InAs–InAlSb (25% In) heterointerface on In₀.₃₇₅Ga₀.₆₂₅Sb(001)
functional: ML-HSE06+SOC
estimated E_g(InAs): 0.143 eV

GaSb/In0.3125Al0.6875As0.625Sb0.375 on ZnTe(110)
functional: ML-HSE06+SOC
estimated E_g(GaSb): 0.62 eV

In₀.₅Al₀.₅As₀.₆₂₅Sb₀.₃₇₅–InAs heterointerface on GaSb(001)
functional: ML-HSE06+SOC
estimated E_g(In₀.₅Al₀.₅As₀.₆₂₅Sb₀.₃₇₅): 0.95 eV

InAlSb (68.75% In)–InAlSb (18.75% In) heterointerface on InP(001)
functional: ML-HSE06+SOC
estimated E_g(In₀.₆₈₇₅Al₀.₃₁₂₅Sb): 0.483 eV

InAlAs (37.5% In)–GaAsSb (31.25% Sb) heterointerface on GaAs₀.₇₅Sb₀.₂₅(001)
functional: ML-HSE06+SOC
estimated E_g(In₀.₃₇₅Al₀.₆₂₅As): 1.78 eV

InGaAs (56.25% In)–In₀.₁₂₅Al₀.₅₆₂₅Ga₀.₃₁₂₅As₀.₃₇₅Sb₀.₆₂₅ heterointerface on GaAs(110)
functional: ML-HSE06+SOC
estimated E_g(In₀.₅₆₂₅Ga₀.₄₃₇₅As): 0.70 eV

In₀.₃₇₅Ga₀.₆₂₅As₀.₁₈₇₅Sb₀.₈₁₂₅–AlGaSb (37.5% Al) heterointerface on GaSb(110)
functional: ML-HSE06+SOC
estimated E_g(In₀.₃₇₅Ga₀.₆₂₅As₀.₁₈₇₅Sb₀.₈₁₂₅): 0.285 eV

HgCdTe (68.75% Hg)–CdMgTe (81.25% Cd) heterointerface on Zn₀.₁₂₅Cd₀.₈₇₅Te(001)
functional: ML-HSE06+SOC
estimated E_g(Hg₀.₆₈₇₅Cd₀.₃₁₂₅Te): 0.144 eV

SiGe (15.625% Ge)–SiGe (21.875% Ge) heterointerface on Si₀.₇₅Ge₀.₂₅(001)
functional: ML-HSE06+SOC
estimated E_g(Si₀.₈₄₃₇₅Ge₀.₁₅₆₂₅): 1.01 eV

GaAsSb (50% Sb)–InAsP (75% P) heterointerface on GaSb(001)
functional: ML-HSE06+SOC
estimated E_g(GaAs₀.₅Sb₀.₅): 0.314 eV

Hg₀.₀₆₂₅Zn₀.₉₃₇₅S₀.₈₇₅Se₀.₁₂₅–GaAsP (37.5% P) heterointerface on GaP(110)
functional: ML-HSE06+SOC
estimated E_g(Hg₀.₀₆₂₅Zn₀.₉₃₇₅S₀.₈₇₅Se₀.₁₂₅): 2.86 eV

In₀.₁₈₇₅Al₀.₂₅Ga₀.₅₆₂₅As₀.₃₁₂₅Sb₀.₆₈₇₅–Ge heterointerface on InP(001)
functional: ML-HSE06+SOC
estimated E_g(In₀.₁₈₇₅Al₀.₂₅Ga₀.₅₆₂₅As₀.₃₁₂₅Sb₀.₆₈₇₅): 0.83 eV

AlP/In0.125Al0.875As0.6875Sb0.3125 on In0.875Al0.125As(001)
functional: ML-HSE06+SOC
estimated E_g(AlP): 0.94 eV

GaAsSb (75% Sb)–In₀.₂₅Al₀.₁₈₇₅Ga₀.₅₆₂₅Sb heterointerface on GaSb(001)
functional: ML-HSE06+SOC
estimated E_g(GaAs₀.₂₅Sb₀.₇₅): 0.342 eV

InAs–InAlAs (37.5% In) heterointerface on GaAs₀.₂₅Sb₀.₇₅(110)
functional: ML-HSE06+SOC
estimated E_g(InAs): 0.333 eV

Hg₀.₀₆₂₅Mg₀.₉₃₇₅S₀.₃₇₅Se₀.₆₂₅–Hg₀.₀₆₂₅Cd₀.₃₇₅Mg₀.₅₆₂₅S₀.₈₇₅Te₀.₁₂₅ heterointerface on MgSe₀.₈₇₅Te₀.₁₂₅(001)
functional: ML-HSE06+SOC
estimated E_g(Hg₀.₀₆₂₅Mg₀.₉₃₇₅S₀.₃₇₅Se₀.₆₂₅): 3.06 eV

AlGaN (18.75% Al)–InGaN (18.75% In) heterointerface on GaN(0001)
functional: ML-HSE06+SOC
estimated E_g(Al₀.₁₈₇₅Ga₀.₈₁₂₅N): 3.60 eV

GaAsP (43.75% P)–AlGaAs (87.5% Al) heterointerface on AlAs₀.₃₇₅P₀.₆₂₅(001)
functional: ML-HSE06+SOC
estimated E_g(GaAs₀.₅₆₂₅P₀.₄₃₇₅): 1.96 eV

AlGaAs (6.25% Al)–Al₀.₈₇₅Ga₀.₁₂₅As₀.₃₇₅Sb₀.₆₂₅ heterointerface on InP(001)
functional: ML-HSE06+SOC
estimated E_g(Al₀.₀₆₂₅Ga₀.₉₃₇₅As): 0.71 eV

Hg₀.₂₅Cd₀.₅Mg₀.₂₅S₀.₅Se₀.₃₇₅Te₀.₁₂₅–AlGaSb (12.5% Al) heterointerface on ZnTe(001)
functional: ML-HSE06+SOC
estimated E_g(Hg₀.₂₅Cd₀.₅Mg₀.₂₅S₀.₅Se₀.₃₇₅Te₀.₁₂₅): 1.38 eV

In₀.₆₈₇₅Al₀.₃₁₂₅As₀.₉₃₇₅Sb₀.₀₆₂₅–HgCdSe (37.5% Hg) heterointerface on In₀.₅Al₀.₅As(001)
functional: ML-HSE06+SOC
estimated E_g(In₀.₆₈₇₅Al₀.₃₁₂₅As₀.₉₃₇₅Sb₀.₀₆₂₅): 0.89 eV

Si₀.₁₅₆₂₅Ge₀.₇₁₈₇₅Sn₀.₁₂₅–SiGe (15.625% Ge) heterointerface on Si₀.₉₀₆₂₅Ge₀.₀₉₃₇₅(001)
functional: ML-HSE06+SOC
estimated E_g(Si₀.₁₅₆₂₅Ge₀.₇₁₈₇₅Sn₀.₁₂₅): 0.329 eV

InAlP (31.25% In)–GaAsSb (56.25% Sb) heterointerface on GaAs(001)
functional: ML-HSE06+SOC
estimated E_g(In₀.₃₁₂₅Al₀.₆₈₇₅P): 2.11 eV

CdSe–HgCdSe (37.5% Hg) heterointerface on GaSb(001)
functional: ML-HSE06+SOC
estimated E_g(CdSe): 1.38 eV

Al0.5Ga0.5As0.625P0.375/AlAs0.875P0.125 on GaAs(001)
functional: ML-HSE06+SOC
estimated E_g(Al₀.₅Ga₀.₅As₀.₆₂₅P₀.₃₇₅): 1.89 eV

GaAs/Si0.4375Ge0.5625 on AlAs0.25Sb0.75(001)
functional: ML-HSE06+SOC
estimated E_g(GaAs): 0.347 eV

HgCdTe (43.75% Hg)–CdMgTe (31.25% Cd) heterointerface on CdTe(110)
functional: ML-HSE06+SOC
estimated E_g(Hg₀.₄₃₇₅Cd₀.₅₆₂₅Te): 0.474 eV

InGaP (50% In)–Zn₀.₀₆₂₅Cd₀.₅Mg₀.₄₃₇₅S₀.₆₂₅Se₀.₃₇₅ heterointerface on AlP₀.₂₅Sb₀.₇₅(001)
functional: ML-HSE06+SOC
estimated E_g(In₀.₅Ga₀.₅P): 1.06 eV

In₀.₄₃₇₅Ga₀.₅₆₂₅As₀.₆₈₇₅Sb₀.₃₁₂₅–Al₀.₅₆₂₅Ga₀.₄₃₇₅As₀.₁₂₅Sb₀.₈₇₅ heterointerface on Cd₀.₆₈₇₅Mg₀.₃₁₂₅Se(001)
functional: ML-HSE06+SOC
estimated E_g(In₀.₄₃₇₅Ga₀.₅₆₂₅As₀.₆₈₇₅Sb₀.₃₁₂₅): 0.305 eV

InAsSb (93.75% Sb)–InAsSb (25% Sb) heterointerface on InP₀.₂₅Sb₀.₇₅(001)
functional: ML-HSE06+SOC
estimated E_g(InAs₀.₀₆₂₅Sb₀.₉₃₇₅): 0.087 eV

In₀.₇₅Al₀.₁₈₇₅Ga₀.₀₆₂₅As–In₀.₄₃₇₅Al₀.₁₈₇₅Ga₀.₃₇₅As₀.₃₇₅P₀.₆₂₅ heterointerface on In₀.₆₂₅Al₀.₃₇₅As(001)
functional: ML-HSE06+SOC
estimated E_g(In₀.₇₅Al₀.₁₈₇₅Ga₀.₀₆₂₅As): 0.75 eV

AlGaAs (75% Al)–InAlAs (12.5% In) heterointerface on In₀.₆₂₅Ga₀.₃₇₅P(001)
functional: ML-HSE06+SOC
estimated E_g(Al₀.₇₅Ga₀.₂₅As): 1.90 eV